Neural-network predictions for known or invented materials (not first-principles results)

## ScNi2Ga on ZnO(000-1)
ML-r2SCAN with HSE06 band edges results
remark: this method failed a lab check
electron barrier: -0.07 eV

## amorphous Si49Ta28La23 oxide
an ML model of a learned potential results
density: 4.77 g/cm³

## SnTlYS3 [P21/m], Tl on Sn's site
ML-DFT-HSE06 results
remark: further charges may be stable
transition level above valence band (0/-1): 0.08 eV

## Mo(111)/ML α-In2Se3 (octahedral In down) contact
ML-r2SCAN+rVV10 with HSE06 band edges results
remark: this method failed a lab check
electron barrier: -0.11 eV

## SrZrO3/SrTi0.75Hf0.25O3 heterojunction on a (001) NaNbO3 substrate
an ML model of a dielectric-dependent hybrid + SOC results
remark: this method failed a lab check
electron barrier from the first layer into the second: -1.65 eV

## InGa7O12 [P-1], point defect Cr_{In}, at the chemical potential limit most favorable to the defect
ML-r2SCAN with HSE06 band edges results
remark: further charges may be stable
formation energy with Fermi level in mid gap: -0.09 eV

## Ca2ZnHfS5 [Cmc21]
ML-DFT-r2SCAN results
predicted band gap: 1.37 eV

## Gd2O2S [P-3m1]
ML-r2SCAN+rVV10 results
shear modulus: 68 GPa